Q: What does ML-r2SCAN meta-GGA give for a dilute Se impurity in bcc chromium?
A: The solution energy referenced to the solute's elemental chemical potential is 1.6 eV.

Task: estimate the ML-r2SCAN meta-GGA result for Ba3MgSn3 (C2/m).
Answer: plasma frequency ωp 0.7 eV

Task: estimate the ML-HSE06 hybrid DFT result for Na6Ca4(O2)(SO4)6 (P1).
Answer: estimated VBM–CBM gap 5.0 eV

Q: What does ML-r2SCAN meta-GGA give for the (010) surface of Si3S22C4 (Cm)?
A: The IP is 5.8 eV.

Task: estimate the ML-r2SCAN with HSE06 band edges result for Mg on Ge's site in MgAlAg2GeS5 (Pmn21) (remark: further charges may be stable).
Answer: (0/-) thermodynamic transition level above the valence band edge 0.4 eV

Task: estimate the ML-r2SCAN meta-GGA result for Rh6ErGe6 (P6/mmm) (remark: 4f levels left out).
Answer: estimated VBM–CBM gap 0.0 eV

Q: What does ML-r2SCAN meta-GGA give for AuIn2NaO5 (P-3m1)?
A: The formation energy is -1.4 eV atom⁻¹.

Q: What does an ML model of a dielectric-dependent hybrid+SOC give for the BaSnxTi1−xO3 (x = 0.5)/KTaxNb1−xO3 (x = 0.25) heterojunction, pseudomorphic on SrTiO3(001) (remark: this method failed a lab check)?
A: The conduction band offset (KTa0.25Nb0.75O3 relative to BaSn0.5Ti0.5O3) is -1.9 eV.

Task: estimate the ML-RPBE result for the (010) Ir13Fe3 surface (Amm2).
Answer: RPBE ΔE_ads(*S) -2.0 eV

Q: What does ML-r2SCAN+rVV10 give for a-SiBaOxNy (Si:Ba = 56:44, O:N = 50:50) (remark: a learned potential made the glass)?
A: The ρ is 4.3 g/cm³.

Q: What does ML-r2SCAN+rVV10 with HSE06 band edges give for Pm-3m SrHg(100) on 4H SiC(11-20) (remark: this method failed a lab check)?
A: The electron barrier height is 1.9 eV.

Q: What does ML-r2SCAN+rVV10 give for cubic MgAl2O4 (110) on fcc Cu (111), lattice match 2 (remark: this method failed a lab check)?
A: The separation work is 1.4 J/m^2.

Task: estimate the ML-HSE06 hybrid DFT result for Tc2ZrK2BrCl12 (R-3m).
Answer: estimated VBM–CBM gap 1.8 eV

Task: estimate the ML-r2SCAN meta-GGA result for the interface between Sr3Ru and ZrO2 (remark: a learned potential made the glass).
Answer: unrelaxed Wad 2.8 J/m^2

Task: estimate the ML-r2SCAN+rVV10 result for amorphous La42Ti36Pb18Ta4 oxide (remark: a learned potential made the glass).
Answer: Young's modulus 75 GPa

Q: What does an ML model of the study of a defect (r2SCAN, against HSE06's band edges) give for the H interstitial in MgNaKO2 (C2/c) (remark: further charges may be stable)?
A: The mid-gap defect formation energy in the most favourable chemical-potential limit is 0.8 eV.

Q: What does ML-r2SCAN+U give for SrErMn2O5 (P4/nmm)?
A: The plasma frequency ωp is 1.8 eV.

Task: estimate the ML-r2SCAN+rVV10 with HSE06 band edges result for monolayer arsenene on Co(10-10) (remark: this method failed a lab check).
Answer: electron barrier height 0.8 eV

Task: estimate the ML-r2SCAN+rVV10 result for Y2CaTe4 (Cmcm) (T = 300 K).
Answer: lattice thermal conductivity κ_pure of isotopically pure material 1.4 W/mK

Q: What does an ML model of the study of adsorption in HSE06+D4 (starting from r2SCAN's structures) give for the (130) MgIrY surface (Cmcm)?
A: The HSE06-D4 Ead of C is 2.4 eV.

Task: estimate the ML-r2SCAN+U result for Mg15V2In2WO24 (P321).
Answer: G 92 GPa

Task: estimate the ML-HSE06+SOC result for the In0.75Ga0.25As0.9375Sb0.0625/InP1−xSbx (x = 0.3125) heterojunction, pseudomorphic on Si0.09375Ge0.90625(001) (remark: this method failed a lab check).
Answer: valence band offset (In0.75Ga0.25As0.9375Sb0.0625 relative to InP0.6875Sb0.3125) -0.2 eV

Task: estimate the ML-r2SCAN meta-GGA result for Cs4Mg7Sn2 (R-3m).
Answer: plasma frequency ωp 1.8 eV

Q: What does ML-r2SCAN meta-GGA give for SnP2O7 (tin(IV) pyrophosphate) (P2_1/c)?
A: The isotropic average of the lattice thermal conductivity tensor at room temperature without isotopic disorder (phonon Boltzmann equation, r2SCAN meta-GGA) is 2.4 W/mK.

Q: What does ML-r2SCAN+rVV10 give for a-AlSiBOxNy (Al:Si:B = 79:12:9, O:N = 50:50) (remark: a learned potential made the glass)?
A: The ρ is 3.0 g/cm³.

Q: What does ML-r2SCAN+D3 give for a-Ge0.19As0.08Se0.73 (remark: a learned potential made the glass)?
A: The energy of formation (E_form) is -0.1 eV atom⁻¹.

Q: What does ML-r2SCAN meta-GGA give for Hf2CsTe3 (P-6m2)?
A: The formation energy is -0.9 eV atom⁻¹.

Task: estimate the ML model of a dielectric-dependent hybrid+SOC result for the LaxY1−xGaO3 (x = 0.5)/CaTiO3 heterojunction, pseudomorphic on PrScO3(001) (remark: this method failed a lab check).
Answer: conduction band offset (CaTiO3 relative to La0.5Y0.5GaO3) -1.7 eV

Task: estimate the ML-r2SCAN+rVV10 result for the (0001) AlZr2Si surface (R-3m).
Answer: WF 4.1 eV

Q: What does ML-r2SCAN meta-GGA give for a neutral missing Mg atom in Mg5O4S (Immm) (Mg-rich conditions)?
A: The E_f is 6.2 eV.

Task: estimate the ML-r2SCAN+rVV10 result for a-HfZrOxNy (Hf:Zr = 80:20, O:N = 80:20) (remark: a learned potential made the glass).
Answer: formation energy relative to the pure elements -3.3 eV atom⁻¹

Q: What does ML-r2SCAN meta-GGA give for Na2Si2PbO7 (P63cm)?
A: The optical dielectric constant calculated with r2SCAN is 3.0.